Estimates, from a fitted model

# ML-estimated thermal conductivity λ [W/(m K)]; ML-estimated enthalpy of formation [eV/atom]; ML-estimated bulk modulus B [GPa]
Cd₀.₇₁Hg₀.₂₉Te is 1.21 -0.40 40.0
Na₃Pr₃ZrSe₈ is 0.78 -1.81 38.1
As₂Cr is 6.4 -0.22 121
BeGePbO3 is 3.02 -1.90 61
Tl3KSe2 is 0.55 -0.60 17.5
KS₂ is 1.28 -0.80 16.0
BiSeCoO [P4/nmm, no. 129] is 2.70 -0.73 73
Zr3Ni4As4 is 3.93 -0.82 141
RbInO₂ is 4.19 -1.82 97
IrF₄ is 3.33 -1.48 31.6
EuBiSCl₂ is 0.85 -1.71 37.5
Zn₀.₇₆Mg₀.₂₄Se is 5.00 -1.01 60
Na₃Sb₀.₂₈As₀.₇₂Se₄ is 0.74 -0.81 22.5
Hf₃P₄O₁₆ is 7.7 -3.14 122
Y₀.₉₈Sc₀.₀₂VO₄ is 9.2 -3.20 134
In₃Se₄ is 3.66 -0.61 39.4